crystal; space group; system; functional; remark; result
Au2Tl; Pnma; -; ML-r²SCAN, quasi-harmonic to first order; -; mean linear thermal expansion at 300 K by r2SCAN 25 10⁻⁶/K
V3Cr on amorphous SiO2; -; -; ML-DFT (r2SCAN); a learned potential made the glass; unrelaxed work of separation 2.4 J/m²
Mn1 O5 P1 Zn1; C2/c, no. 15; -; ML-r²SCAN+U; -; mean electron mass 1.6 electron masses
Bi1 K1 La1 O11 Sb3(111) surface; P23, no. 195; from the bulk band edges; ML-r²SCAN+U; -; ionization potential 6.4 eV
Cu3Ag on top of amorphous ZrO2; -; -; ML-DFT (r2SCAN); a learned potential made the glass; unrelaxed work of separation 0.9 J/m²
a-La0.51Pb0.49O1.03N0.15; -; -; ML-r²SCAN+rVV10; a learned potential made the glass; Young's modulus 45 GPa
ScYGe2; Pmmn; -; ML-DFT (r2SCAN); -; predicted band gap 0.0 eV
ScFeW3C5; Pmm2; -; ML-DFT (r2SCAN); -; energy of formation -0.2 eV per atom
Au(001)/zinc blende-structured BAs(110) interface; -; -; ML-r²SCAN+rVV10; this method failed a lab check; work of separation 1.7 J/m²
amorphous Ge35Si15Se31Te19; -; -; ML-hybrid DFT (HSE06); a learned potential made the glass; predicted gap without tail states 1.7 eV
C1 Ca2; Fm-3m, no. 225; H interstitial (H(i)); an ML model of the study of a defect (r²SCAN, against HSE06's band edges); further charges may be stable; defect's formation energy in mid-gap, under the growth that favours it 0.0 eV
In1 La2 Pd2(301) surface; P4/mbm, no. 127; -; ML-DFT (r2SCAN); -; adsorption energy of H by r2SCAN -0.5 eV
O7 Sr1 W2; P21, no. 4; -; ML-hybrid DFT (HSE06); without LO-TO splitting; top optical phonon 1020 cm⁻¹
C1 Sn1 V2(0001) surface; P63/mmc, no. 194; -; ML-RPBE; -; adsorption energy of O by RPBE -2.2 eV
a-SiO2/(B,Al)O_x/a-HfO2 (B:Al = 75:25 in the interlayer); -; -; ML-DFT (r2SCAN); "a learned potential made the glass; this method failed a lab check; the HfO2 is largely crystalline"; threshold shift -0.11 V
TiAl(101)/bixbyite-structured Y2O3(110) interface; -; -; ML-r²SCAN+rVV10 with HSE06 band edges; -; electron barrier 1.5 eV
In1 P1 Pt1 Si1(0001) surface; R-3m, no. 166; -; an ML model of the study of adsorption in HSE06+D4 (starting from r²SCAN's structures); -; adsorption energy of H2O by HSE06+D4 -0.6 eV
I4 Na2 Pb1; Cmmm, no. 65; -; ML-r²SCAN+rVV10; -; hole mass 1.4 m_e
InGaN (In content 37.5%)/InN heterostructure grown on Mg0.125Zn0.875O(0001); -; -; ML-HSE06 + spin-orbit coupling; this method failed a lab check; electron barrier from the first layer into the second -0.5 eV
Ba3MnNpS6; R-3c; -; ML-hybrid DFT (HSE06); -; predicted band gap 2.1 eV
Al10 C14 Ge2 Hf8 La1; P2/m, no. 10; -; ML-DFT (r2SCAN); -; bulk modulus 168 GPa
a-C35H34Si31 (density 2.349 g/cm³); -; -; ML-DFT (r2SCAN); a learned potential made the glass; static dielectric constant 8
K solute in hcp Co at 600 K; -; -; ML-DFT (r2SCAN); -; free energy of segregation to grain boundaries -1.7 eV
copper(I) tetracyanoborate (CuBC4N4); F-43m, no. 216; B-site Ge (Ge(B)); an ML model of the study of a defect (r²SCAN, against HSE06's band edges); further charges may be stable; defect's formation energy in mid-gap, under the growth that favours it 2.0 eV